Estimates, from a fitted model

Columns: ML-estimated E_g [eV]; ML-estimated bulk modulus [GPa]
Br$_{2}$CGd$_{2}$ is 0.46 35.8
FHgI is 2.68 26.6
NaFe$_{0.1}$Zr$_{1.9}$O$_{4}$ is 3.43 134
AgScSe$_{4}$Si is 1.72 46.9
InNa1.4Ag0.35Sb5.75Se11 is 1.04 33.8
ZnCu$_{1.4}$Ag$_{0.6}$GeSe$_{2}$S$_{2}$ is 1.81 68
Cu$_{5}$O$_{30}$V$_{11}$ is 1.68 66
H$_{0.02}$Ag$_{0.98}$GaO$_{2}$ is 2.52 168